Surrogate-model predictions for known or invented materials (not simulated directly)

ML-DFT (r2SCAN) run on W10Si3B3 in Fmm2 finished: ħω_p = 4.2 eV
ML-r2SCAN+rVV10 with HSE06 band edges run on monolayer indium monoselenide on a dicalcium nitride electrode (remark: this method failed a lab check) finished: n-type SBH = 0.4 eV
ML-DFT (r2SCAN) run on Ag2MgPt2O6 in C2/m finished: effective hole mass = 2.1 m_e
ML-DFT (r2SCAN) run on KSbS2 in C2/c finished: clamped-ion permittivity ε_∞ computed with the r2SCAN functional = 5.3